These calculated values have been blurred a little, so none is exact.

The approximate r²SCAN value of the lowest site segregation energy ΔE_seg for indium in titanium at 750 K is -0.3 eV.
Checked the approximate r²SCAN lowest site segregation energy ΔE_seg for hydrogen in hexagonal close-packed cobalt at 550 K and got 0.01 eV.
According to approximate r²SCAN, the lowest site segregation energy ΔE_seg for yttrium in palladium at 750 K equals -1.05 eV.
For Zn in Pt at 650 K, approximate r²SCAN gives the lowest site segregation energy ΔE_seg as about -0.39 eV.
Turning to yttrium in copper at 450 K, the approximate r²SCAN lowest site segregation energy ΔE_seg amounts to about -1.86 eV.
In this work, the lowest site segregation energy ΔE_seg for chromium in ruthenium at 450 K at the approximate r²SCAN level is -0.01 eV.
Note on beryllium in iridium at 900 K: lowest site segregation energy ΔE_seg with approximate r²SCAN is about -1.15 eV.
Going by approximate r²SCAN, the lowest site segregation energy ΔE_seg for Rh in Ti at 800 K should be about -1.00 eV.
For the lowest site segregation energy ΔE_seg for iridium in copper at 750 K, the approximate r²SCAN value is -0.53 eV.
In the case of germanium in palladium at 650 K, the lowest site segregation energy ΔE_seg from approximate r²SCAN is about -1.13 eV.
[approximate r²SCAN] The lowest site segregation energy ΔE_seg for calcium in gold at 900 K is -0.49 eV.
The lowest site segregation energy ΔE_seg that approximate r²SCAN assigns to sodium in silver at 500 K is about -0.53 eV.
Here the lowest site segregation energy ΔE_seg for Si in Ti at 400 K is given by approximate r²SCAN as about -0.39 eV.
Going by approximate r²SCAN, the lowest site segregation energy ΔE_seg for bismuth in hexagonal close-packed cobalt at 600 K should be -0.34 eV.
Q: What is the approximate r²SCAN lowest site segregation energy ΔE_seg for In in Mo at 750 K? A: about -1.05 eV.
With approximate r²SCAN, the lowest site segregation energy ΔE_seg for silicon in nickel at 750 K is about -0.43 eV.
Question: For H in Cu at 850 K, what is the lowest site segregation energy ΔE_seg in approximate r²SCAN? Answer: -0.24 eV.
